compound, symmetry, method, mean linear thermal expansion coefficient at 300 K from r2SCAN [10⁻⁶/K]
orthorhombic Au₂Sr, #74, "ML-r2SCAN, quasi-harmonic to first order", 18